Estimates, from a fitted model

Columns: ML-estimated volume per atom [Å³]; ML-estimated Debye temperature [K]; ML-estimated room-temperature thermal conductivity [W/mK]
K2SnF6 = 15.23, 257, 2.6
C6.3F0.7H4Cl2O = 12.69, 221, 2.0
Ru0.98Gd0.02O2 (#141) = 10.45, 561, 20
I3Na2O9Rb (#14) = 16.70, 242, 0.9
CsLi2Y4B5O15 = 12.18, 455, 2.1
BaHfV2O8 (#12) = 15.90, 325, 2.9
CsAl3V = 24.0, 282, 5.5
C3H6LaO9 = 10.53, 333, 1.8
CaYFe2O5 = 11.87, 477, 3.7
Mn2H4N6ClO = 11.66, 324, 2.1
Sr3LaRhO6 = 14.81, 399, 1.5
K2YC4HO11 = 12.93, 358, 1.4
CeZn3Cr4N12 (#204) = 10.52, 596, 10
BaNdBr4 = 32.9, 162, 0.63
NaTbF4 = 12.92, 375, 4.1
K6Na3GaAs4 = 30.9, 217, 0.9